Crystal & Functional & Interface energy [J/m²] \\
\hline
WN/Si(100) interface, with Y segregated at the interface & ML-DFT (r2SCAN) & -1.70 \\
YAs/CdTe(001) interface & ML-DFT (r2SCAN) & 0.13 \\
MnSb on AlSb(001) & ML-DFT (r2SCAN) & 1.63 \\
YIn3 on InAlAs2(001) & ML-DFT (r2SCAN) & 0.14 \\